ZnCdPoBr₈ in C2/m | ML-r2SCAN+U+rVV10 | hole mass 2.44 m_e
La4Zr3O12 in P1, Nd on La's site, in the growth that favours it most | ML-r2SCAN with HSE06 band edges (remark: further charges may be stable) | formation energy with Fermi level in mid gap -0.02 eV
BeGaSiP₃ in C2, temperature: 300 | ML-r2SCAN+rVV10 | mean lattice thermal conductivity with one isotope of each element at 300 K by the Boltzmann equation in r2SCAN 57 W/(m K)
TlLaCu₂B₂S₆ in P1 | ML-HSE | static permittivity 12.8
amorphous W₄₀Ga₂₉Te₃₁ (at.%) | ML-r2SCAN+rVV10 (remark: a learned potential made the glass) | formation energy 0.13 eV/atom
BiSb₂₄As₇S₄₈ in Cm | ML-r²SCAN | bulk modulus 19.5 GPa
ML h-BN/Tl(0001) | ML-r2SCAN+rVV10 | unrelaxed work of separation 0.28 J/m²
PbHf0.75Ge0.25O3/Sr0.5Pb0.5TiO3 on YAlO3(001) | an ML model of a dielectric-dependent hybrid with spin–orbit coupling (remark: this method failed a lab check) | electron barrier from the first layer into the second -0.30 eV
Pd4Ag2Hg4Cd3S4 in P-4m2, neutral Cd vacancy, Cd-rich | ML-r2SCAN+rVV10 | defect formation energy 1.43 eV
MgB3 in R-3m, (01-18) surface | ML-r²SCAN | surface energy 1.98 J/m²
BaIn in Cmcm | ML-PBEsol with spin–orbit coupling | resistivity at 300 K 72 μΩ cm
KRhSe₂ in R3̄m | ML-r²SCAN | bulk modulus 58 GPa